Estimates, from a fitted model

For each compound: ML-estimated Debye temperature θ_D [K]; ML-estimated fusion temperature [K]
AlAsDy | 297, 1800
Y2Al4P5 (yttrium aluminum phosphide) | 424, 1800
Fe1.2Rh0.8 | 360, 1700
SrPtP3 (strontium platinum phosphide) | 322, 1500
DyNi4As12 (dysprosium nickel arsenide) | 344, 1200
Ba0.42Ni4Sb3.6Sn8.4 | 261, 970
Ir0.58Rh0.09P0.27S2 | 316, 1400
Sc2Pt2S (scandium platinum sulfide) | 255, 1900
NbGeS2 | 318, 1400
Zr2Ge5 (zirconium germanide) | 414, 1600
TiSeO5 | 429, 1000
Ni-Au compound Ni5Au4 | 255, 1300
Zr2Mn | 263, 1500
ZnSiSb2 | 280, 940
Ba3ZnPtO6 (barium zinc platinum oxide) | 324, 1800
Hf-Ni-Al compound Hf1.44Ni2Al1.56 | 349, 1700
Ba-Bi-Ru compound BaBi2Ru2 | 168, 1300
Eu-In-Rh compound EuIn2Rh | 199, 1300
Nd2Os2O7 (neodymium osmium oxide) | 425, 2000
LuZnSi4 (lutetium zinc silicide) | 407, 1200
Ag-Au compound Ag13Au | 222, 1200
TbSnPb | 190, 1300
CuSb (copper antimonide) | 241, 810
Mn-Pt compound Mn0.92Pt3.08 | 274, 1900
V-Cr compound V0.97Cr0.03 | 397, 2100
V-Zn-Bi compound V5ZnBi3 | 240, 1400
Sr2Mn3P2O2 | 309, 1600
RbErW2O8 (rubidium erbium tungsten oxide) | 305, 1600
Mg3Si2Te6 | 187, 1100
MgGeSb2 | 233, 770
AlGaS3 (aluminum gallium sulfide) | 334, 1300
Cu2NdIrS6 (copper neodymium iridium sulfide) (#14) | 299, 1300